Compound; Space group; Case; Method; Remark; Result
La2Nb4GaSn; P-3m1; V(Nb) migration, path: the easiest; ML-r2SCAN on a learned potential's paths; -; E_m 1.07 eV
BaAgSnSe2O8(11-21) surface; P-31m; -; ML-DFT-r2SCAN; -; specific surface energy 0.30 J/m2
melt-quenched amorphous Al–Si–B–O (19.1 at.% Al, 13.1 at.% Si, 5.2 at.% B and 62.6 at.% O); -; -; ML-r2SCAN+rVV10; a learned potential made the glass; energy of formation ΔE_f -2.99 eV per atom
junction between Hg0.375Zn0.625S0.125Te0.875 and AlAs0.625Sb0.375, strained to CdTe (001); -; -; ML-HSE06 + spin-orbit coupling; this method failed a lab check; E_v(Hg0.375Zn0.625S0.125Te0.875) - E_v(AlAs0.625Sb0.375) -0.08 eV